Q: What does ML-DFT-r2SCAN give for Cu2CdSiTe4 (space group Pc)?
A: The mean electron mass is 0.32 m_e.

Task: estimate the ML-r2SCAN+rVV10 result for a-Ag0.45Ge0.38S0.17 (remark: a learned potential made the glass).
Answer: formation energy 0.11 eV/atom

Task: estimate the ML-r2SCAN+rVV10 with HSE06 band edges result for R-3m V5Ga2C3(0001) on Pca21 ZrO2(100) (remark: this method failed a lab check).
Answer: electron barrier 1.14 eV

Q: What does ML-DFT-r2SCAN give for the (131) surface of ScTiTaO6 (space group P21/c)?
A: The ionization energy is 7.32 eV.

Q: What does ML-r2SCAN+rVV10 give for amorphous La61Al17Pt14Mg8 oxide (remark: a learned potential made the glass)?
A: The density is 6.06 g/cm³.

Q: What does ML-DFT-r2SCAN give for a (11-23)-oriented rhombohedral Cu1 O3 V1 surface (space group R3c)?
A: The surface energy is 0.73 J/m2.

Q: What does ML-DFT-HSE06 give for monoclinic Mn3 Sb1 Te2 (space group Cm)?
A: The estimated band gap is 0.63 eV.

Q: What does ML-DFT-HSE06 give for trigonal Ag2 As4 Ca1 O14 (space group P-3m1)?
A: The estimated band gap is 1.73 eV.

Q: What does ML-DFT-r2SCAN give for amorphous SiO2–MgO–TiO2 (85 mol% SiO2, 10 mol% MgO, 5 mol% TiO2) (remark: a learned potential made the glass)?
A: The formation energy is -2.92 eV/atom.

Q: What does ML-DFT-HSE06 give for tetragonal Cl18 Pa2 Th1 Ti3 (space group P4/nmm)?
A: The estimated band gap is 1.66 eV.

Q: What does ML-r2SCAN+rVV10 give for glassy Bi₃₅.₉B₅.₈O₄₉.₅N₈.₇ (remark: a learned potential made the glass)?
A: The formation energy is -1.30 eV/atom.

Task: estimate the ML-DFT-r2SCAN result for P0.4Fe0.33Co0.27 metallic glass (remark: a learned potential made the glass).
Answer: formation energy -0.24 eV/atom

Q: What does ML-r2SCAN+rVV10 give for Ir(111) on Mo2C(101) (ζ-Fe2N structure) (remark: this method failed a lab check)?
A: The work of separation is 4.45 J/m².

Q: What does ML-r2SCAN+rVV10 give for GaP(111)B on top of Mg3BN3(10-10) (remark: this method failed a lab check)?
A: The work of separation is 1.33 J/m².

Q: What does ML-r2SCAN+rVV10 give for amorphous N31H20Si34C15 at 2.621 g/cm³ (remark: a learned potential made the glass)?
A: The Young's modulus is 206 GPa.

Task: estimate the ML-DFT-r2SCAN result for hexagonal molybdenum hemicarbide (space group P6_3/mmc).
Answer: plasma frequency 5.89 eV

Q: What does ML-r2SCAN+rVV10 with HSE06 band edges give for Sb at the Te position in orthorhombic Sc2 Se2 Te1 (space group Immm) (in the growth regime where the defect forms most readily) (remark: further charges may be stable)?
A: The formation energy with Fermi level in mid gap is 1.05 eV.

Q: What does ML-DFT-HSE06 give for SrSmMnO4 (space group I4mm) (remark: 4f levels left out)?
A: The estimated band gap is 0.00 eV.

Q: What does ML-HSE06 + SOC give for the InGaSb (In content 25%)/In0.75Al0.25As0.6875Sb0.3125 heterojunction, coherently strained to (110)-oriented GaSb (remark: this method failed a lab check)?
A: The hole barrier from the first layer into the second is 0.55 eV.

Task: estimate the ML-DFT-r2SCAN result for the Ta3Pt/a-HfO2 interface (remark: a learned potential made the glass).
Answer: unrelaxed work of separation 3.34 J/m²

Task: estimate the ML-r2SCAN with HSE06 band edges result for La on Ba's site in BaTiO3 (space group R-3c) (remark: further charges may be stable).
Answer: transition level above valence band (+1/0) 3.25 eV

Q: What does ML-DFT-r2SCAN give for the (2-1-12) surface of GeTc2O6 (space group P-31m)?
A: The surface energy is 1.57 J/m2.

Task: estimate the ML-DFT-r2SCAN result for a-SiO2/a-HfO2 (oxide layer: 75% Yb + 25% Sc) (remark: a learned potential made the glass; this method failed a lab check; the HfO2 is largely crystalline).
Answer: threshold shift -0.225 V

Task: estimate the ML-r2SCAN+rVV10 with HSE06 band edges result for Fm-3m KBr(100) on R-3 CaSnO3(10-14), fit 3.
Answer: valence offset (film less substrate) 0.23 eV

Task: estimate the ML-r2SCAN+rVV10 with HSE06 band edges result for antisite O on the Br sublattice in tetragonal praseodymium oxide bromide (space group P4/nmm) (remark: further charges may be stable; 4f levels left out).
Answer: transition level above valence band (+1/0) 1.52 eV

Q: What does ML-r2SCAN+rVV10 give for the (111) surface of La2V4SiSbTe9 (space group P-4m2)?
A: The surface energy is 0.71 J/m2.

Task: estimate the ML-DFT-r2SCAN result for Tc4Ni5 (space group P-3m1).
Answer: estimated band gap 0.00 eV

Q: What does ML-DFT-r2SCAN give for a (011)-oriented orthorhombic Ga1 N3 Ra3 surface (space group Pnma)?
A: The ionization energy is 1.78 eV.

Task: estimate the ML-DFT-HSE06 result for O vacancy in Cs8Ba3Hf2As6PbO24 (space group P-1) (remark: further charges may be stable).
Answer: transition level above valence band (+1/0) 1.77 eV

Q: What does ML-DFT-r2SCAN give for hexagonal Al5 Ir4 (space group P6_3/mmc)?
A: The bulk modulus is 207 GPa.

Q: What does ML-DFT-HSE06 give for cubic At1 Hg26 Li1 Se26 (space group F-43m)?
A: The estimated band gap is 0.08 eV.

Task: estimate the ML-r2SCAN+rVV10 result for amorphous P63Sn20B17 oxide (remark: a learned potential made the glass).
Answer: density 3.20 g/cm³